Surrogate-model predictions

Formula	Theory	Remark	Ideal work of separation [J/m2]
cubic BP(100) on a cubic Cs2PtCl6(100) substrate	ML-estimated r²SCAN+rVV10	-	0.2
TiAl-terminated Ti3AlC(111)/CuZn(110) interface	ML-estimated r²SCAN+rVV10	this method has passed no lab check, and failed one on pairs that react	3.4
Fe2P-type Pd2Si(11-21) on a hexagonal SrAg5(10-10) substrate	ML-estimated r²SCAN+rVV10	-	2.3
P63/mcm Hf5Al3N(10-11) on Pm-3m SrMg(110)	ML-estimated r²SCAN+rVV10	-	1.9
hexagonal Zr5Ge3(10-10) on a cubic Si(110) substrate	ML-estimated r²SCAN+rVV10	this method failed a lab check: work of separation	3.5
tetragonal Cu2CdSnS4(001) on an orthorhombic Sr2Sn(001) substrate	ML-estimated r²SCAN+rVV10	-	1.2
hexagonal Ti3Se4(10-10) on a Fe2P-type Pd2Si(10-10) substrate	ML-estimated r²SCAN+rVV10	-	1.8
hexagonal HfB2(10-11) on a body-centered cubic Nb(111) substrate	ML-estimated r²SCAN+rVV10	-	4.1
I4/mcm CuAl2(211) on Cmcm TiSi2(001)	ML-estimated r²SCAN+rVV10	-	2.4
P-3m1 MgBr2(0001) on C2/m Ga4GeO8(001)	ML-estimated r²SCAN+rVV10	-	0.2
trigonal MgBr2(0001) on an orthorhombic Ca2SnO4(010) substrate	ML-estimated r²SCAN+rVV10	-	0.3
face-centered cubic Au(100) on a cubic ScNiSb(100) substrate	ML-estimated r²SCAN+rVV10	this method failed a lab check: work of separation	2.3